Surrogate-model predictions

At the surrogate HSE06 level, Br on O's site next to interstitial Li in o-HfO2 in Pca21 shows a E_B (neutral) of 1.03 eV.
At the ML-predicted HSE06 level, F on O's site next to interstitial C in quartz (SiO2) in P3221 shows a reaction energy gain for F_O(-1) + C_i(0) → F_O–C_i(-1) of 4.02 eV.
According to ML-estimated HSE06, a complex of Si on the Mo sublattice and one Hf atom in place of a host Mo atom at nearest-neighbour separation in 2H-MoS2 in P63/mmc has a binding energy, neutral complex from neutral partners of 0.37 eV.
At the estimated HSE06 level, the Be_Zn-P_In complex in InGaZnO4 in P2/m (an ordered alloy) shows an energy gain upon Be_Zn(0) + P_In(0) → Be_Zn–P_In(0) of 0.19 eV.
According to estimated HSE06, As on N's site next to Sn on Si's site in sinoite (Si2N2O) has a stabilization energy of the pair in As_N(+2) + Sn_Si(0) → As_N–Sn_Si(+2) of 0.72 eV.
At the ML-predicted HSE06 level, an interstitial Na atom paired with interstitial Be at nearest-neighbour distance in wurtzite GaN in P63mc shows a binding energy (positive if they attract) (Be_i(+2) + Na_i(+1) + 2 e⁻ → Be_i–Na_i(+1)) of -0.13 eV.
At the estimated HSE06 level, P in place of one Al atom beside F in place of one As atom in cubic AlAs shows a binding energy (positive if they attract) (Fermi level at the conduction band's bottom) of 1.64 eV.
According to estimated HSE06, a single Si atom replacing O with a single P atom replacing Zr as its nearest neighbour in Hf0.5Zr0.5O2 in hafnia's polar orthorhombic form, with Hf and Zr in alternate (001) planes has a pair binding energy (P_Zr(+1) + Si_O(-2) → P_Zr–Si_O(-1)) of 2.66 eV.